Q: What does ML-HSE06 hybrid DFT give for NaAg3O2 in Ibam?
A: The electronic permittivity is 5.21.

Task: estimate the ML-r2SCAN meta-GGA result for LiO₆Sr₂Te in P2₁.
Answer: energy of formation -2.13 eV/atom

Task: estimate the ML-r2SCAN meta-GGA result for a neutral S vacancy in SrSO4 in Pnma (S-rich).
Answer: defect formation energy 9.36 eV

Task: estimate the ML-r²SCAN+rVV10 result for PdSiSn in F-43m.
Answer: estimated band gap 0.00 eV